Machine-learning estimates for possibly hypothetical materials

formula	space group	case	theory	remark	result
C$_{11}$H$_8$Cl$_2$N$_2$OSe	Pc, monoclinic	-	ML-r2SCAN+rVV10	-	effective mass of electrons 5 mₑ
CuRh$_3$	Pm$\bar{3}$m, cubic	-	ML-r2SCAN, quasi-harmonic to first order	-	r²SCAN orientation-averaged coefficient of linear thermal expansion at 300 K 10 ppm/°C
Ba$_4$GaGe$_3$	Pmm2, orthorhombic	(112) slab	ML-r²SCAN	-	r2SCAN-calculated fluorine adsorption energy ΔE_F -2.8 eV
CaCdS2	P3m1	-	ML-r²SCAN	-	static dielectric constant κ 9
(Si$_{0.65}$Ti$_{0.35}$)O$_2$ glass	-	-	ML-r2SCAN+rVV10	a learned potential made the glass	dens. 2.6 g/cm³
CaF$_2$ (110)/BeTe (100)	-	-	ML-r2SCAN+rVV10	this method failed a lab check	work of separation (WoS) 1.0 J/m2
film of HfRh on Ga$_2$AsSb (110)	-	-	ML-r2SCAN with HSE06 band edges	this method failed a lab check	Schottky barrier height for electrons 0.0 eV
B$_6$As (0001)/Sc$_2$O$_2$S (0001) heterointerface	-	-	ML-r2SCAN+rVV10 with HSE06 band edges	-	valence band offset ΔE$_v$ (positive if lower in Sc$_2$O$_2$S) 0.5 eV
In$_2$NiO$_4$	Imma, orthorhombic	(110) slab, from the bulk band edges	ML-r²SCAN	-	ionisation energy 5.4 eV
AlFe$_6$Ge	P4/mmm, tetragonal	(102) slab	ML-RPBE	-	H adsorption energy (RPBE) -0.7 eV
BeMgS$_2$	R$\bar{3}$m, rhombohedral	(10$\bar{1}$4) slab	ML-r2SCAN+rVV10	-	ionisation energy 5.8 eV
InAs (110)/SiO$_2$ (001) (P4$_1$2$_1$2) heterointerface	-	-	ML-r2SCAN+rVV10 with HSE06 band edges	-	valence band offset ΔE$_v$ (positive if lower in SiO$_2$) 3.5 eV
bismuth-II	-	single magnesium impurity atom	ML-r2SCAN+rVV10	-	enthalpy of solution from the pure element 0.2 eV
AlCu$_2$GaS$_2$Se$_2$	C2, monoclinic	Al-site Hg	ML-HSE	further charges may be stable	(0/-) CTL above the VBM 0.1 eV
amorphous Ge61Mg23Se7S9	-	-	ML-r²SCAN	a learned potential made the glass	static k value 19
La$_2$O$_3$ (0001) covered by Pt (111)	-	-	ML-r2SCAN+rVV10 with HSE06 band edges	-	Schottky barrier height for electrons 3.2 eV
B$_2$Cl$_{12}$CsHgNa$_2$Tl	P2$_1$/c, monoclinic	Cl vacancy	ML-HSE	further charges may be stable	(+/0) CTL above the VBM 2.7 eV
Ba5CaMg6	Immm	-	ML-r²SCAN	-	G 11 GPa
AlO$_5$ScSi	P$\bar{1}$, triclinic	-	ML-HSE	-	predicted band gap 6.5 eV
NaO$_8$TlW$_2$	P2/c, monoclinic	Tl-site Mg	ML-r2SCAN with HSE06 band edges	further charges may be stable	(0/-) CTL above the VBM 1.1 eV
amorphous SiO$_2$/HfO$_2$ with a mixed-oxide dipole layer (75% Po, 25% Zr)	-	-	ML-r²SCAN	a learned potential made the glass; this method failed a lab check; the HfO2 is largely crystalline	Vth change -0.78 V
interface of Hg$_x$Cd$_{1-x}$Se (x = 0.6875) with Al$_x$Ga$_{1-x}$Sb (x = 0.0625), pseudomorphic on InP(001)	-	-	ML-HSE06+SOC	this method failed a lab check	conduction band offset ΔE$_c$ (positive if lower in Hg$_{0.6875}$Cd$_{0.3125}$Se) 1.4 eV
As$_2$PSeTi$_4$	P3m1, trigonal	-	ML-r2SCAN+rVV10	-	incompressibility 131 GPa
strontium gallate (SrGa$_2$O$_4$)	Cm, monoclinic	-	ML-r²SCAN	-	r2SCAN electronic dielectric constant 3.2